Machine-learning estimates, not calculations

* ThTe (111)/CoSn2 (100): ML-estimated r2SCAN+rVV10 ideal work of separation (W_sep) 2.6 J/m2
* P-6m2 WC(10-10) on P21/m Ir4Si5(001): ML-estimated r2SCAN+rVV10 ideal work of separation (W_sep) 3.7 J/m2
* RbF (100)/LaCuOSe (101): ML-estimated r2SCAN+rVV10 ideal work of separation (W_sep) 0.7 J/m2
* Ni3Si (100)/Pd3P2S8 (0001): ML-estimated r2SCAN+rVV10 (remark: this method failed a lab check: work of separation) ideal work of separation (W_sep) 1.7 J/m2
* K(110) on NaTaO3(120) (orthorhombic perovskite structure): ML-estimated r2SCAN+rVV10 (remark: this method failed a lab check: a work of adhesion's change between two substrates) separation work 0.8 J/m2
* Pm-3m PdCu3(110) on Cmcm InBr(110): ML-estimated r2SCAN+rVV10 (remark: this method failed a lab check: work of separation) ideal work of separation (W_sep) 1.5 J/m2
* PdHg (101)/SrAl4O7 (100): ML-estimated r2SCAN+rVV10 (remark: this method failed a lab check: work of separation) ideal work of separation (W_sep) 0.6 J/m2
* Na3Sb (0001)/hexagonal BN (0001): ML-estimated r2SCAN+rVV10 ideal work of separation (W_sep) 0.3 J/m2
* Cd(0001) on Al2O3(11−20) (corundum structure): ML-estimated r2SCAN+rVV10 (remark: this method failed a lab check: a work of adhesion's change between two substrates) separation work 0.5 J/m2
* Im-3m Cs(110) on P-3m1 SrMg2As2(0001): ML-estimated r2SCAN+rVV10 (remark: this method failed a lab check: work of separation) ideal work of separation (W_sep) 0.3 J/m2
* TbNiSb (110)/MgSe2 (110): ML-estimated r2SCAN+rVV10 ideal work of separation (W_sep) 1.8 J/m2
* NdHg (111)/Pt2B (0001): ML-estimated r2SCAN+rVV10 ideal work of separation (W_sep) 3.1 J/m2
* ZrC (100)/MoSi2 (101): ML-estimated r2SCAN+rVV10 ideal work of separation (W_sep) 2.6 J/m2
* monoclinic HfZrO4 (001) [ferroelectric hafnia (100)]/B (01-12): ML-estimated r2SCAN+rVV10 ideal work of separation (W_sep) 3 J/m2
* I4/mmm In(110) on Fm-3m GeTe(100): ML-estimated r2SCAN+rVV10 (remark: this method failed a lab check: work of separation) ideal work of separation (W_sep) 0.6 J/m2
* Nb3Pt (110)/rhombohedral Al2O3 (01-12): ML-estimated r2SCAN+rVV10 (remark: this method failed a lab check: work of separation) ideal work of separation (W_sep) 2 J/m2
* P63/mmc Zr(0001) on P63/mmc NiSb(10-11): ML-estimated r2SCAN+rVV10 ideal work of separation (W_sep) 3.5 J/m2
* Pm-3m Rb3AuO(110) on I41/a CaWO4(001): ML-estimated r2SCAN+rVV10 ideal work of separation (W_sep) 0.4 J/m2
* Cu (100)/RuTe2 (100): ML-estimated r2SCAN+rVV10 (remark: this method failed a lab check: work of separation) ideal work of separation (W_sep) 1.6 J/m2
* ferroelectric orthorhombic ZrO2 (210)/Ge2ON2 (110): ML-estimated r2SCAN+rVV10 ideal work of separation (W_sep) 2.3 J/m2
* TbHg (110)/CdZnTe2 (112) [zincblende (110)]: ML-estimated r2SCAN+rVV10 (remark: this method failed a lab check: work of separation) ideal work of separation (W_sep) 1.4 J/m2
* MgPd (110)/Cr3C (010): ML-estimated r2SCAN+rVV10 ideal work of separation (W_sep) 3.6 J/m2
* P21/m NbSe3(001) on Pm-3m ScAl3(110): ML-estimated r2SCAN+rVV10 ideal work of separation (W_sep) 1.7 J/m2
* Sr (001) coating on fluorite-type ThO2 (110): ML-estimated r2SCAN+rVV10 (remark: this method failed a lab check: a work of adhesion's change between two substrates) separation work 0.9 J/m2
* Au (111) coating on CuAl2-type Mo2B (101): ML-estimated r2SCAN+rVV10 (remark: this method has passed no lab check, and failed one on pairs that react) separation work 3.2 J/m2
* NaI (110)/ZnF2 (100): ML-estimated r2SCAN+rVV10 ideal work of separation (W_sep) 0.6 J/m2
* Ir (110)/V6Si5 (011): ML-estimated r2SCAN+rVV10 ideal work of separation (W_sep) 5.5 J/m2
* WB (001)/Ti8Se3 (20-1): ML-estimated r2SCAN+rVV10 ideal work of separation (W_sep) 4.6 J/m2
* Fm-3m Rh(111) on P-3m1 Nd2O3(01-11): ML-estimated r2SCAN+rVV10 (remark: this method failed a lab check: work of separation) ideal work of separation (W_sep) 1.7 J/m2
* CsN3 (100)/AlGaN2 (110) [wurtzite (10-10)]: ML-estimated r2SCAN+rVV10 ideal work of separation (W_sep) 0.9 J/m2
* Zn (0001)/Hf5Si3 (0001): ML-estimated r2SCAN+rVV10 ideal work of separation (W_sep) 3 J/m2
* ZrTe (10-11)/YB4 (100): ML-estimated r2SCAN+rVV10 ideal work of separation (W_sep) 2.5 J/m2